Properties predicted by machine learning for materials that may not exist (not simulated directly).

Q: What does ML-r²SCAN give for In12Ga2Ge3Sb6Te3S2 (space group P-1) (remark: without LO-TO splitting)?
A: The highest zone-center phonon is 286 cm-1.

Q: What does ML-r²SCAN give for La3Sc5Al6O21 (space group Ia-3d) (remark: without LO-TO splitting)?
A: The highest zone-center phonon is 842 cm-1.

Task: estimate the ML-r²SCAN result for ZnHf2Zr3Ta2O16 (space group Pbca) (remark: without LO-TO splitting).
Answer: highest zone-center phonon 846 cm-1

Q: What does ML-r2SCAN+U give for Mn(CO3)(SO4) (space group C2) (remark: without LO-TO splitting)?
A: The highest zone-center phonon is 1547 cm-1.

Q: What does ML-r²SCAN give for BaAlO(BO3) (space group P21/c) (remark: without LO-TO splitting)?
A: The highest zone-center phonon is 1337 cm-1.

Q: What does ML-r²SCAN give for Mn4Fe2Sn2GeP6 (space group R3m) (remark: without LO-TO splitting)?
A: The highest zone-center phonon is 398 cm-1.

Task: estimate the ML-r²SCAN result for LaScAg2Mo4O16 (space group P1) (remark: without LO-TO splitting).
Answer: highest zone-center phonon 922 cm-1

Q: What does ML-r2SCAN+rVV10 give for CdIn4As4Te (space group R3m) (remark: without LO-TO splitting)?
A: The highest zone-center phonon is 225 cm-1.